# Predictions of a model fitted to DFT for known or invented materials

Compound & Space group & System & Method & Remark & Result \\
\hline
Sn$_{9}$Ca$_{2}$Ba & R$\bar{3}$m & - & ML-r²SCAN & - & unscreened plasma frequency 3.81 eV \\
TmRuC2 & Pnma & (100) surface & ML-r²SCAN & - & vacuum work function 3.21 eV \\
TiN on top of In$_{2}$AsP(001) & - & - & ML-r²SCAN & - & interfacial energy σ 1.58 J m⁻² \\
Mn$_{9}$Mg$_{3}$O$_{16}$ & P$\bar{4}$m2 & (112) surface plane & ML-BEEF-vdW, on RPBE's structures & - & ΔE$_{ads}$ of O* (DFT, BEEF-vdW) 1.35 eV \\
RbTe & P212121 & (100) surface & ML-r2SCAN+rVV10 & - & ionization potential 2.98 eV \\
PtRb$_{2}$C$_{2}$ & P$\bar{3}$m1 & - & ML-r²SCAN & without LO-TO splitting & ω$_{max}$(Γ) 1844 1/cm \\
Rb₂CaCdSb₂ & Ibam, No. 72 & (110) face & ML-r2SCAN+rVV10 & - & γ$_{surf}$ 0.39 J m⁻² \\
TcB₃O₈ & P2₁2₁2₁, #19 & missing O atom (V(O)), under the most favorable growth conditions for the defect & ML-r2SCAN with HSE06 band edges & further charges may be stable & defect formation energy at mid-gap 1.86 eV \\
amorphous Si$_{0.75}$Ca$_{0.25}$O$_{1.105}$N$_{0.43}$ & - & - & ML-r2SCAN+rVV10 & a learned potential made the glass & Young's modulus E 99 GPa \\
Sr(001) on LaGaO3(120) (orthorhombic perovskite structure) & - & - & ML-r2SCAN+rVV10 & this method failed a lab check & work of separation (WoS) 1.55 J m⁻² \\
Ta$_{2}$ZnO$_{6}$ & P4$_{2}$/mnm & - & ML-HSE & - & ε$_{∞}$ 4.62 \\
Sr4Bi2Se & Pbam & neutral Se vacancy, Se-rich & ML-r²SCAN & - & energy of formation 4.87 eV \\
Al$_{4}$Au$_{4}$La$_{3}$ & Cmcm & - & ML-r²SCAN & - & estimated bandgap energy 0.00 eV \\
InGaZnO$_{4}$(11$\bar{2}$0) (R3m) with a LaNi$_{2}$(110) (Fd$\bar{3}$m) overlayer & - & - & ML-r2SCAN+rVV10 & this method failed a lab check & work of interfacial separation 2.63 J m⁻² \\
C$_{20}$H$_{8}$S$_{2}$ & P2$_{1}$/c & N on the S site, in the growth that favours it most & ML-r2SCAN with HSE06 band edges & further charges may be stable & defect formation energy at mid-gap 1.56 eV \\
GeIrSe & P2$_{1}$ & Sb on the Se site & ML-r2SCAN with HSE06 band edges & further charges may be stable & charge-state transition level (0/-) referenced to the VBM 0.00 eV \\
1L-ZrS$_{3}$/Tl(0001) & - & - & ML-r2SCAN+rVV10 & - & work of adhesion W$_{adh}$ for rigid separation 0.48 J m⁻² \\
Ti$_{3}$SiC$_{2}$ on top of 4H-SiC(000$\bar{1}$) & - & - & ML-r²SCAN & - & interfacial energy σ 0.31 J m⁻² \\
As3In5Se12 & P-1 & - & ML-HSE & - & E$_{f}$ -0.44 eV per atom \\
Ac$_{4}$Ba$_{3}$O$_{9}$ & R$\bar{3}$ & (01$\bar{1}$2) surface plane, from the bulk band edges & ML-r²SCAN & - & ionization potential 3.66 eV \\
GeSeS & P3m1 & interstitial S, in the growth that favours it most & ML-r2SCAN+rVV10 with HSE06 band edges & further charges may be stable & defect formation energy at mid-gap 1.17 eV \\
Pb$_{2}$CdMg$_{4}$Ca$_{2}$BaCl$_{20}$ & P2/m & - & ML-r2SCAN+rVV10 & - & E$_{f}$ -2.18 eV per atom \\
amorphous Ti92Sn8 oxide & - & - & ML-r2SCAN+rVV10 & a learned potential made the glass & energy of formation from the elements -3.19 eV per atom \\
Mo2N on InGaP2(001) & - & - & ML-r²SCAN & - & interfacial energy σ 0.88 J m⁻² \\
VNb$_{3}$Nd$_{3}$Sr$_{2}$O$_{15}$ & C2 & - & ML-HSE & - & E$_{f}$ -3.16 eV per atom \\
NiSr$_{3}$Sb$_{2}$O$_{9}$ & P6$_{3}$/mmc & (10$\bar{1}$2) surface plane, from the bulk band edges & ML-r2SCAN+U & - & ionization potential 6.23 eV \\
Ga$_{7}$NiLa$_{2}$ & I4$_{1}$md & (110) surface plane & ML-RPBE & - & *CO adsorption energy ΔE from RPBE -1.07 eV \\
Ti$_{3}$Nb$_{2}$SiAuC & Pmmm & - & ML-r²SCAN & - & estimated bandgap energy 0.00 eV \\
Li$_{2}$KBN$_{2}$ & I4/mmm & - & ML-r²SCAN & - & electron band mass 0.54 m_0 \\
CoNaAs & P4/nmm & - & ML-r²SCAN & - & modulus of rigidity (G) 28.8 GPa \\
Mn & Fm$\bar{3}$m & dilute Ti solute & ML-r²SCAN & - & solution energy relative to the elemental solute -0.37 eV \\
Hf$_{7}$Lu$_{6}$BaO$_{24}$ & P2$_{1}$/m & - & ML-HSE & - & estimated bandgap energy 5.46 eV \\